Au2PdZn8 (P1, no. 1); ML-r2SCAN meta-GGA; average speed of sound: 1.94 km s⁻¹